Machine-learning estimates, not calculations

{"compound": "alpha-Al2O3", "space_group": "R-3c", "system": "In on Al's site next to Se on O's site", "method": "ML-HSE06 hybrid DFT", "binding energy E_b for In(Al)^{×} + Se(O)^{•••} ⇌ (In(Al)–Se(O))^{•••} (positive if bound) [eV]": 0.46}
{"compound": "baddeleyite-type HfO2", "system": "sodium–tungsten complex (Na(i)–W(Hf))", "method": "surrogate HSE06 hybrid DFT", "remark": "shallow levels aren't counted", "donor ionization energy (0/+) [eV]": 1.17}
{"compound": "4H-SiC", "system": "vacancy-mediated zirconium diffusion on the silicon sublattice, singly positive", "method": "ML-predicted r2SCAN meta-GGA", "migration barrier [eV]": 5.19}